Estimates for ideal, clean interfaces

surrogate r2SCAN+rVV10 run on β-Co(110) deposited on hexagonal hafnium(0001) finished: ideal work of separation (W_sep) = 4.69 J/m²